Calculated results with some random noise added

| compound | space group | system | method | transition level (+/3+) above Ev [eV] |
|---|---|---|---|---|
| 4H-SiC | P63mc | Cl on C's site next to interstitial O | approximate DFT-HSE06 | 0.72 |